Machine-learning estimates, not calculations

Task: estimate the ML-estimated r2SCAN+rVV10 result for PdGe(011) (Pnma) with an Ag$_{3}$Sn(001) (Pmmn) overlayer.
Answer: work per unit area to separate the interface into two free surfaces 1.57 J m-2